Approximate values: calculated results with some random noise added.

With the approximate r2SCAN meta-GGA functional, the segregation energy from bulk Si0.5Ge0.5 for the Si0.5Ge0.5/Si(001) heterojunction with B on an interfacial Ge or Si site (0.84×10¹⁴ per cm²) (remark: the alloy is an ordered stand-in) works out to 0.03 eV.
With the approximate HSE06 hybrid DFT functional, the segregation energy from bulk In0.25Ga0.75N for Mg substituting for Ga or In at the In0.25Ga0.75N/GaN(0001) interface (2.85×10¹⁴ per cm²) works out to -0.04 eV.
The approximate r2SCAN meta-GGA result for the segregation energy from bulk GaAs of nitrogen occupying the arsenic site at the boundary between the Al0.25Ga0.75As layer and the underlying GaAs(001) (0.78×10¹⁴ per cm²) is -0.31 eV.
At the approximate r2SCAN meta-GGA level, the segregation energy from bulk Si0.5Ge0.5 for Bi in place of Ge or Si at the interface of Si0.5Ge0.5 on Ge(001) (1.55×10¹⁴ per cm²) (remark: the alloy is an ordered stand-in) is 0.03 eV.
Approximate HSE06 hybrid DFT | Bi in place of Ge or Si at the interface of Ge on Si0.25Ge0.75(001) (1.59×10¹⁴ per cm²) (remark: the alloy is an ordered stand-in) | segregation energy from bulk Si0.25Ge0.75 | 0.03 eV
Method: approximate HSE06 hybrid DFT; property: segregation energy from bulk Si0.5Ge0.5; structure: S in place of Ge or Si at the interface of Si0.5Ge0.5 on Si(110) (1.19×10¹⁴ per cm²) (remark: the alloy is an ordered stand-in); value: about 0.08 eV.
For Li in an interfacial interstitial site of the Ge-on-Si(111) heterostructure (1.95×10¹⁴ per cm²), we find the approximate HSE06 hybrid DFT E_seg (from bulk Ge) to be -0.1 eV.
The table lists the approximate r2SCAN meta-GGA segregation energy from bulk Al0.25Ga0.75As for Al0.25Ga0.75As on GaAs(001) with Cl incorporated interstitially at the interface (1.56×10¹⁴ per cm²) as -0.04 eV.
Using approximate HSE06 hybrid DFT, we find that the segregation energy from bulk Si0.75Ge0.25 for the Si/Si0.75Ge0.25(001) heterostructure with Be replacing an interfacial Ge or Si atom (1.66×10¹⁴ per cm²) (remark: the alloy is an ordered stand-in) is about -0.08 eV.
